Machine-learning estimates, not calculations

ML-HSE06 predicts that the (P<sub>Hf</sub>–v<sub>O</sub>) defect complex in monoclinic HfO<sub>2</sub> (space group #14) has an association energy for (P<sub>Hf</sub>-v<sub>O</sub>)<sup>1-</sup> formed from P<sub>Hf</sub><sup>1-</sup> + v<sub>O</sub><sup>0</sup> (energy cost of separating the pair) of 1.23 eV.